Properties predicted by machine learning for known or invented materials.

ML-r2SCAN+rVV10 with HSE06 band edges run on 1L-α-In2Se3 (tetrahedral In down)/NiSi2 (110) interface (remark: this method failed a lab check) finished: electron injection barrier = 0.6 eV